Rough figures, taken from calculations and perturbed at random

approximate HSE gives a defect pair of a substitutional gold dopant and a substitutional germanium dopant in Si an Eb (neutral pair from neutral constituents, positive = bound) of -0.01 eV. approximate HSE predicts that a defect pair of barium on the hafnium site and carbon on the oxygen site in monoclinic HfO2 [#14] (remark: the host may rearrange around Ba_Hf–C_O(+4); Ba_Hf–C_O(+4) may not be converged; the host may rearrange around C_O(+6); C_O(+6) may not be converged) has an Eb (Ba_Hf²⁻ + C_O⁶⁺ -> (Ba_Hf–C_O)⁴⁺, positive = bound) of 4.12 eV.